Estimates for ideal, clean interfaces

hexagonal molybdenum mononitride (10-10)/cubic gallium arsenide (100); surrogate r2SCAN+rVV10 (remark: this method failed a lab check: work of separation); work of interfacial separation 1.95 J/m^2
tetragonal tellurium dioxide (100)/tin selenide (111) [Cmcm]; surrogate r2SCAN+rVV10; work of interfacial separation 0.36 J/m^2
tetragonal dimolybdenum nitride (100)/body-centered cubic molybdenum(110); surrogate r2SCAN+rVV10; work of interfacial separation 4.36 J/m^2
monoclinic Gd3BiO3(20-1)/trigonal magnesium bromide (0001); surrogate r2SCAN+rVV10; work of interfacial separation 0.34 J/m^2
CsCl-type YbPd(110)/hexagonal dysprosium(10-11); surrogate r2SCAN+rVV10; work of interfacial separation 2.01 J/m^2
Pm-3m FeRh(111) on Fm-3m LiI(100); surrogate r2SCAN+rVV10 (remark: this method failed a lab check: work of separation); work of interfacial separation 0.76 J/m^2
CuAu(101) on polar orthorhombic hafnia-type zirconia(210); surrogate r2SCAN+rVV10 (remark: this method failed a lab check: a work of adhesion's change between two substrates); work of separation (WoS) 0.84 J/m^2
beryllium(0001) on sodium tantalate (010); surrogate r2SCAN+rVV10 (remark: this method failed a lab check: a work of adhesion's change between two substrates); work of separation (WoS) 0.42 J/m^2
beryllium(0001) on dititanium nitride (101); surrogate r2SCAN+rVV10 (remark: this method has passed no lab check, and failed one on pairs that react); work of separation (WoS) 3.19 J/m^2
hexagonal holmium(10-10)/trigonal Li2CeP2(0001); surrogate r2SCAN+rVV10 (remark: this method failed a lab check: work of separation); work of interfacial separation 1.64 J/m^2
platinum(111) on gallium nitride (11−20); surrogate r2SCAN+rVV10 (remark: this method failed its lab check); work of separation (WoS) 2.26 J/m^2
orthorhombic scandium monosilicide (111)/rhombohedral Pt3Te4(0001); surrogate r2SCAN+rVV10; work of interfacial separation 1 J/m^2
WC-type zirconium monotelluride (10-11)/face-centered cubic nickel(100); surrogate r2SCAN+rVV10; work of interfacial separation 3.5 J/m^2
face-centered cubic rhodium(100)/tetragonal silver tetrafluoroaurate (100); surrogate r2SCAN+rVV10 (remark: this method failed a lab check: work of separation); work of interfacial separation 2.28 J/m^2
hexagonal Nb3Te4(10-10)/hexagonal titanium(10-11); surrogate r2SCAN+rVV10; work of interfacial separation 2.46 J/m^2
cubic Pd3Sn(110)/rhombohedral thallium bismuth telluride (10-14); surrogate r2SCAN+rVV10 (remark: this method failed a lab check: work of separation); work of interfacial separation 1.79 J/m^2
cubic hafnium carbide (100)/columbite-type calcium metaniobate (010); surrogate r2SCAN+rVV10 (remark: this method failed a lab check: work of separation); work of interfacial separation 1.32 J/m^2
tetragonal Zr2Ni(211)/cubic cobalt aluminide (110); surrogate r2SCAN+rVV10; work of interfacial separation 3.89 J/m^2
hexagonal Nb5N6(0001)/hexagonal magnesium(0001); surrogate r2SCAN+rVV10; work of interfacial separation 1.44 J/m^2
α-Co2Si(101)/cubic TiRu(111); surrogate r2SCAN+rVV10; work of interfacial separation 4.7 J/m^2
Pm-3m CuAu3(110) on Pm-3m NbIr3(110); surrogate r2SCAN+rVV10; work of interfacial separation 4.55 J/m^2
RuAl(110) on Ta3N5(110) (pseudobrookite structure); surrogate r2SCAN+rVV10 (remark: this method failed its lab check); work of separation (WoS) 2.32 J/m^2
cubic trimolybdenum silicide (110)/tetragonal copper gallium diselenide (110); surrogate r2SCAN+rVV10 (remark: this method failed a lab check: work of separation); work of interfacial separation 2.82 J/m^2
rhombohedral SrNiF6(10-10)/monoclinic titanium trisulfide (10-1); surrogate r2SCAN+rVV10; work of interfacial separation 0.43 J/m^2